Rough figures, taken from calculations and perturbed at random

approximate HSE06 predicts that a complex of calcium replacing a gallium atom and calcium replacing a gallium atom in hexagonal GaN has a charge transition level (-1/-2) below the conduction band minimum of 1.8 eV.